Estimates from a network trained on simulations for possibly hypothetical materials (not first-principles results).

## BiInO₃ in #33, point defect Cl_O, optimal growth conditions for forming the defect
ML-r²SCAN with HSE06 band edges results
remark: further charges may be stable
defect formation energy at mid-gap: 2.22 eV

## WSeS in #187, point defect Cl_Se, optimal growth conditions for forming the defect
ML-r²SCAN+rVV10 with HSE06 band edges results
remark: further charges may be stable
defect formation energy at mid-gap: 0.57 eV